The numbers that follow are not calculations or measurements: all are machine-learned estimates of what the specified method would give. Some random noise has been added.

Surrogate HSE06 predicts the interstitial trapping energy (energy before capture minus energy after, neutral charge states throughout) for a single Ag interstitial held at the dopant-decorated vacancy Bi4V in Ge to be 0.99 eV.
Applied to the Be4V cluster in germanium with an interstitial Ta atom attached, surrogate HSE06 gives the sequential binding energy (energy with which the preformed neutral cluster holds one further neutral interstitial) as 2.91 eV.
In surrogate HSE06, the association energy (energy released on pairing, with all species neutral) associated with a complex of Nb occupying one Si site and a vacant Si site at nearest-neighbour separation in Si (Fd-3m) is about 3.32 eV.
System: a vacancy whose nearest neighbours include three Bi and one S in Si (remark: all defects neutral); functional: surrogate HSE06; overall binding energy: about 8.0 eV.
The entry for an extra Ni atom between lattice sites and one Cu atom in place of a host Ge atom on neighbouring sites in SiGe, ordered as zinc blende (the real alloy is random) records the surrogate HSE06 binding energy (drop in energy from two distant neutral defects to one neutral pair) as about 1.9 eV.
The surrogate HSE06 incremental interstitial binding energy for silicon containing the H_i defect attached to the dopant-decorated vacancy Ga2V (remark: all defects neutral) is 2.2 eV.
For reference, the surrogate HSE06 trapping energy (energy released when the neutral cluster binds one more neutral interstitial) for the vacancy-dopant cluster Sn3V in silicon with interstitial Fe attached is about 2.07 eV.
We consider interstitial Pt added to a single In3V defect in germanium, for which the surrogate HSE06 incremental binding energy (separate cluster and interstitial minus the combined complex, all neutral) is 2.42 eV.
For the Hf interstitial next to a single N atom replacing Si in SiGe (F-43m), the surrogate HSE06 neutral-state binding energy is about 2.7 eV.
In surrogate HSE06, the binding energy (energy released when two neutral defects form a neutral pair) associated with a pair of adjacent defects in SiGe (F-43m) comprising substitutional W on the Si site and Fe on the Si sublattice is 0.75 eV.
Density functional theory with surrogate HSE06 puts the pair stabilization energy (energy saved by combining two neutral defects into a neutral complex) for Co occupying one Si site next to the C_Si substitutional defect in Si at 0.5 eV.
For the Mg-on-Ge substitution next to Sr substituting for Si in SiGe, ordered as zinc blende (the real alloy is random), the defect binding energy (pair and separate parts all uncharged, positive means bound) expected from surrogate HSE06 is about 2.42 eV.
The surrogate HSE06 data give the neutral binding energy (referenced to the two isolated neutral defects, positive if pairing is favoured) for the H_i defect and substitutional Sc on the Ge site on neighbouring sites in SiGe, ordered as zinc blende (the real alloy is random) as about 2.3 eV.
When the Co interstitial added to a vacant site bordered by four Sb in substitutional positions in silicon is treated with surrogate HSE06, the incremental binding energy (separate cluster and interstitial minus the combined complex, all neutral) is 1.67 eV.
